Estimates for ideal, clean interfaces

Formula	Functional	Remark	Separation work [J/m2]
orthorhombic Pd7Se4 (010) grown on triclinic HfZrO4 (101) [baddeleyite (-101)]	surrogate r²SCAN+rVV10	this method failed a lab check: work of separation	1.16
face-centered cubic Au (110) grown on cubic KMgF3 (110)	surrogate r²SCAN+rVV10	this method failed a lab check: work of separation	0.48
hexagonal MnAs (10-11) grown on tetragonal V3B2 (100)	surrogate r²SCAN+rVV10	-	3.68
B2 SmRh (100) grown on orthorhombic Y3TaO7 (010)	surrogate r²SCAN+rVV10	this method failed a lab check: work of separation	1.77
Cmcm YGe3(010) on P-43m Cu3TaS4(100)	surrogate r²SCAN+rVV10	this method failed a lab check: work of separation	1.95
tetragonal Mo2N (100) grown on H-phase Ti2AlN (0001)	surrogate r²SCAN+rVV10	-	4.75
F-43m AlP(110) on P4/nmm SnO(001)	surrogate r²SCAN+rVV10	-	0.54
rhombohedral Pt2Te3 (0001) grown on tetragonal WSi2 (110)	surrogate r²SCAN+rVV10	-	1.19
C2/m CuAl(10-1) on Pnma Sr2Ge(001)	surrogate r²SCAN+rVV10	this method failed a lab check: work of separation	1.68
antifluorite Rh2P (111) grown on B2 NdHg (110)	surrogate r²SCAN+rVV10	-	2.62
F-43m GaP(110) on Pnma GdScO3(100)	surrogate r²SCAN+rVV10	-	1.52
orthorhombic Zr2Se (010) grown on face-centered cubic Pd (111)	surrogate r²SCAN+rVV10	-	4.12